| Formula | Functional | Remark | Interfacial cleavage energy [J/m^2] |
|---|---|---|---|
| CuZn(110)/C-terminated ditungsten carbide (110) (ζ-Fe2N type) | ML-r2SCAN+rVV10 | this method failed a lab check | 2.49 |
| lead(001)/titanium dioxide (110) (rutile structure) | ML-r2SCAN+rVV10 | this method failed a lab check | 0.79 |
| Ni(001) on Mo5Si3(101) (W5Si3 structure) | ML-r2SCAN+rVV10 | this method failed a lab check | 4.63 |
| calcium(111)/osmium dioxide (110) (rutile type) | ML-r2SCAN+rVV10 | this method failed a lab check | 3.92 |
| CuZn(110)/lead tungstate (101) (scheelite type) | ML-r2SCAN+rVV10 | this method failed a lab check | 0.52 |
| magnesium(0001)/nickel monosilicide (111) (MnP type) | ML-r2SCAN+rVV10 | this method failed a lab check | 2.17 |
| gallium(010)/lithium phosphate (010) (lithiophosphate type) | ML-r2SCAN+rVV10 | this method failed a lab check | 0.34 |
| Os(0001) on InTaO4(−111) (wolframite structure) | ML-r2SCAN+rVV10 | this method failed a lab check | 1.72 |
| beryllium(0001)/titanium nitride (001) (rock salt type) | ML-r2SCAN+rVV10 | this method failed a lab check | 1.77 |
| AgMg(110)/zirconia(101) (tetragonal zirconia structure) | ML-r2SCAN+rVV10 | this method failed a lab check | 0.96 |
| platinum(111)/WSi-terminated pentatungsten trisilicide (110) (W5Si3 type) | ML-r2SCAN+rVV10 | this method failed a lab check | 5.29 |
| Ni(111) on C(0001) (graphite structure) | ML-r2SCAN+rVV10 | this method failed a lab check | 0.49 |